Estimates for ideal, clean interfaces

We ran ML-r2SCAN+rVV10 on trigonal TiTe2 (0001)/bcc Ta (110) and found that its interfacial work of separation is 1.96 J/m2.

When monoclinic HfTe3 (001)/tetragonal SnO (001) is calculated with ML-r2SCAN+rVV10 (remark: this method failed a lab check: work of separation), the interfacial work of separation is 0.34 J/m2.

When Pd(111) on Mo5Si3(101) (W5Si3 structure) is calculated with ML-r2SCAN+rVV10 (remark: this method has passed no lab check, and failed one on pairs that react), the interfacial work of separation is 4.51 J/m2.

When tetragonal V5Si3 (110)/B2 TbMg (111) is calculated with ML-r2SCAN+rVV10, the interfacial work of separation is 2.89 J/m2.